ML estimates for known or invented materials:

ML MoSe2/Bi (01-12) interface; ML-r²SCAN+rVV10; unrelaxed work of separation 0.36 J/m²
LiInTeSe [P21]; ML-r2SCAN meta-GGA; shear modulus 12.7 GPa
Li (110) bonded to N-terminated tungsten carbide-structured TaN (10−12); ML-r²SCAN+rVV10 (remark: this method failed a lab check); work of separation 2.39 J/m²
Ti2Pd3 in contact with O-terminated diamond (110); ML-r²SCAN with HSE06 band edges (remark: this method failed a lab check); electron barrier 2.98 eV
Zr2ScTaReSi [P-4m2], (112) surface; ML-r2SCAN meta-GGA; work function 3.63 eV
Zn5TeSe4 [Cm]; ML-r²SCAN+rVV10 (remark: without LO-TO splitting); highest zone-center phonon 230 cm-1
Ca3SiO5 [P4/nmm], (1 0 0) face; ML-r2SCAN meta-GGA; surface energy 1.22 J/m2
NaUTaO6 [Pnma]; ML-r2SCAN meta-GGA; electronic permittivity 4.39
Li2WO4 [I-4], (1 0 0) face; ML-r2SCAN meta-GGA; ionization potential 7.71 eV
SrCu3Mn4O12 [Im-3]; ML-r²SCAN+U; shear modulus 126 GPa
Ca4La2AlMoO10 [C2]; ML-r²SCAN0; formation energy -3.21 eV/atom
Mg4NiO4(OH)2 [P-3]; ML-r²SCAN+U and HSE06; electronic permittivity 3.02
Ba2PbSe [Cmcm], (1 3 1) face; an ML model of the study of adsorption in HSE06+D4 (starting from r²SCAN's structures); adsorption energy of H by HSE06+D4 -0.10 eV
LaCu2 (0001) [P6/mmm]/TaGe2 (101) [I4/mmm] interface; ML-r²SCAN+rVV10 (remark: this method failed a lab check); work of separation 2.95 J/m²
KTa0.5Sb0.5O3–SrTiO3 heterointerface (substrate: SrTiO3(001)); an ML model of a dielectric-dependent hybrid + SOC (remark: this method failed a lab check); electron barrier from the first layer into the second -1.13 eV
LaVO4 [P21/c], Zr on La's site; ML-HSE06 hybrid DFT (remark: further charges may be stable); transition level above valence band (+1/0) 3.75 eV